Estimated by a model fitted to DFT

Cd(0001) on top of InGaSb2(100) [zincblende (110)] by estimated r2SCAN+rVV10 (remark: this method failed a lab check: work of separation) → ideal work of separation (W_sep) 0.7 J/m2